Rough figures, taken from calculations and perturbed at random

Crystal & Symmetry & System & Theory & Remark & Result \\
\hline
m-HfO₂ & - & complex of a substitutional F impurity at the O site and a substitutional In impurity at the Hf site & approximate DFT-HSE06 & - & transition level above valence band (+1/0) 0.34 eV \\
SiC & F-43m & He migration by the interstitial mechanism, 3C, charge 0 & approximate DFT-r2SCAN & - & migration barrier (in all three dimensions) 1.88 eV \\
beta-Ga2O3 & C2/m & C on O's site next to Hf on Ga's site & approximate DFT-HSE06 & C_O–Hf_Ga(+5) may not be converged; the host may rearrange around C_O–Hf_Ga(+5) & binding energy (positive if they attract) (C_O(+4) + Hf_Ga(+1) → C_O–Hf_Ga(+5)) -1.84 eV \\
monoclinic O₂Zr & P2₁/c & complex of a substitutional Ca impurity at the Zr site and a substitutional F impurity at the O site & approximate DFT-HSE06 & the host may rearrange around Ca_Zr(0) & binding energy (positive if they attract) (between neutral defects) 3.69 eV \\
α-Al2O3 & R-3c & vacancy of O next to a vacancy of O & approximate DFT-HSE06 & v_O–v_O(-4) may not be converged; the host may rearrange around v_O–v_O(-4) & binding energy (positive if they attract) (v_O(-2) + v_O(-2) → v_O–v_O(-4)) 1.21 eV \\
bixbyite In₂O₃ & Ia3̄ & Siᵢ migration, charge state +4 & approximate DFT-r2SCAN & - & migration barrier (in all three dimensions) 2.42 eV \\
fluorite CaF₂ & - & complex of a F monovacancy and interstitial H & approximate DFT-HSE06 & the atom fills the vacancy; at or just beyond a band edge in HSE06 & transition level above valence band (0/-2) 9.94 eV \\
zinc-blende AsGa & F4̄3m & Alᵢ migration, charge state +1 & approximate DFT-r2SCAN & - & migration barrier (in all three dimensions) 1.1 eV \\
wurtzite AlN & P6₃mc & complex of a substitutional Ca impurity at the Al site and a substitutional Mg impurity at the Al site & approximate DFT-HSE06 & - & transition level above valence band (+1/0) -0.09 eV \\